Rough figures, taken from calculations and perturbed at random

| Crystal | Space group | Case | Functional | Remark | Result |
|---|---|---|---|---|---|
| 4H-SiC | - | substitutional B on the Si site neighboring substitutional P on the C site (B_{Si}–P_{C}) | approximate HSE06 | B_Si–P_C(0) can rearrange into a lower defect | binding energy for neutral defects (isolated defects minus complex) 4.65 eV |
| baddeleyite-type HfO2 | - | substitutional La on the Hf site neighboring substitutional Nb on the Hf site (La_{Hf}–Nb_{Hf}) | approximate HSE06 | - | trap level Et − Ev (0/-) 3.45 eV |
| AlN | - | substitutional Li on the Al site neighboring substitutional Li on the Al site (Li_{Al}–Li_{Al}) | approximate HSE06 | Li_Al–Li_Al can rearrange into a lower defect | binding energy for Li_{Al}²⁻ + Li_{Al}⁻ -> (Li_{Al}-Li_{Al})³⁻ (isolated defects minus complex) -1.01 eV |
| baddeleyite (ZrO2) | - | substitutional Si on the Zr site neighboring the F interstitial (Si_{Zr}–F_{i}) | approximate HSE06 | some electrons of Si_Zr–F_i(-3) may be the host's own; Si_Zr–F_i can rearrange into a lower defect; some electrons of Si_Zr(-2) may be the host's own; F_i can rearrange into a lower defect | binding energy for Si_{Zr}²⁻ + F_{i}⁻ -> (Si_{Zr}-F_{i})³⁻ (isolated defects minus complex) 0.01 eV |
| C | Fd-3m | O on C's site next to S on C's site | approximate HSE06 | O_C–S_C(-1) has rearranged away from the named sites; O_C–S_C(-2) has rearranged away from the named sites | trap level Et − Ev (-/2-) 4.29 eV |
| GaN | P63mc | F migration by the interstitial mechanism, wurtzite, charge -1 | approximate r2SCAN | - | migration barrier height along [0 0 1] 2.02 eV |